# Predictions of a model fitted to DFT

- Ti₃Sn in R3̄m, Sn and Ti on each other's sites, charge: 0: ML-r²SCAN E_f (close antisite pair) 1.35 eV
- Ca4Si4Ni6P4PtRh in P-1, Rh and Ca on each other's sites, charge: 0: ML-r²SCAN E_f (close antisite pair) 2.99 eV
- RbCu₂VS₄ in Ama2, Rb and Cu on each other's sites, charge: 0: ML-r2SCAN+rVV10 E_f (close antisite pair) 3.06 eV
- Pd₃In₅ in Cmcm, In and Pd on each other's sites, charge: 0: ML-r²SCAN E_f (close antisite pair) 1.33 eV
- Mn₂Pd₃Ge in R3m, Pd and Mn on each other's sites, charge: 0: ML-r²SCAN E_f (close antisite pair) 0.22 eV
- Mn₂Cr₉Pd₆C₂O₃₀ in C2/m, Pd and Cr on each other's sites, charge: 0: ML-r2SCAN+U E_f (close antisite pair) 0.49 eV
- Sb₃Cu₄ in R3̄m, Sb and Cu on each other's sites, charge: 0: ML-r2SCAN+rVV10 E_f (close antisite pair) 1.48 eV
- Ba₃Ga₂As₄ in C2/c, Ga and Ba on each other's sites, charge: 0: ML-r2SCAN+rVV10 E_f (close antisite pair) 3.03 eV
- ZrPt₃ in Pmmn, Pt and Zr on each other's sites, charge: 0: ML-r²SCAN E_f (close antisite pair) 2.98 eV
- LaPd2Zn2 in I4/mmm, Pd and Zn on each other's sites, charge: 0: ML-r²SCAN E_f (close antisite pair) 0.59 eV
- Y₆P₂Te₃S in C2/m, S and Te on each other's sites, charge: 0: ML-r2SCAN+rVV10 E_f (close antisite pair) 0.28 eV
- Hf₂NiGeSi in C2/m, Ni and Hf on each other's sites, charge: 0: ML-r²SCAN E_f (close antisite pair) 3.20 eV
- Nb₄S₃N in Pm3̄m, S and N on each other's sites, charge: 0: ML-r²SCAN E_f (close antisite pair) 1.90 eV
- Sc₃CS₂ in P3̄m1, Sc and S on each other's sites, charge: 0: ML-r2SCAN+rVV10 E_f (close antisite pair) 8.69 eV
- Tl₉SmTe₆ in I4/m, Sm and Tl on each other's sites, charge: 0: ML-r2SCAN+rVV10 E_f (close antisite pair) 0.46 eV
- Sn(OH)Br in P212121, Sn and Br on each other's sites, charge: 0: ML-r²SCAN E_f (close antisite pair) 3.43 eV
- CaGeO₃ in P1̄, Ge and Ca on each other's sites, charge: 0: ML-r²SCAN E_f (close antisite pair) 3.28 eV
- Ca3EuO4 in P4/mmm, Eu and Ca on each other's sites, charge: 0: ML-r²SCAN E_f (close antisite pair) 0.28 eV
- Ba₃Cu₃Si₂ in Cmcm, Ba and Cu on each other's sites, charge: 0: ML-r²SCAN E_f (close antisite pair) 2.44 eV
- GaMn2Al4 in Immm, Mn and Ga on each other's sites, charge: 0: ML-r²SCAN E_f (close antisite pair) 0.88 eV
- La2ScAg in P4mm, Ag and La on each other's sites, charge: 0: ML-r²SCAN E_f (close antisite pair) 1.12 eV
- MnAlO₂ in R3̄m, Al and Mn on each other's sites, charge: 0: ML-r²SCAN E_f (close antisite pair) 1.64 eV
- ScCuV in P-62m, Cu and V on each other's sites, charge: 0: ML-r²SCAN E_f (close antisite pair) 0.33 eV
- TbMg4In3S12 in I-4c2, In and S on each other's sites, charge: 0: ML-r2SCAN+rVV10 E_f (close antisite pair) 3.15 eV
- Mn3GeO in I4/mcm, Ge and Mn on each other's sites, charge: 0: ML-r²SCAN E_f (close antisite pair) 2.34 eV
- Ba₂CrN₃ in P1̄, Ba and Cr on each other's sites, charge: 0: ML-r²SCAN E_f (close antisite pair) 6.67 eV
- Ge3MoN4 in Pmc21, Mo and Ge on each other's sites, charge: 0: ML-r²SCAN E_f (close antisite pair) 3.02 eV
- AcMn₂Si₂ in P4/mmm, Ac and Mn on each other's sites, charge: 0: ML-r²SCAN E_f (close antisite pair) 3.64 eV
- ZrRe in Pmma, Re and Zr on each other's sites, charge: 0: ML-r²SCAN E_f (close antisite pair) 2.83 eV
- Ti₅Mn₄Al in P4/mmm, Ti and Al on each other's sites, charge: 0: ML-r²SCAN E_f (close antisite pair) 0.38 eV
- Cr₆Fe₇ in P4/mmm, Fe and Cr on each other's sites, charge: 0: ML-r²SCAN E_f (close antisite pair) -0.31 eV
- Y₃ScS₆ in P2₁/m, Y and Sc on each other's sites, charge: 0: ML-r2SCAN+rVV10 E_f (close antisite pair) 0.13 eV